Estimates, from a fitted model

Note that the room-temperature ML-estimated bulk modulus of SrGa2C2 is 98 GPa.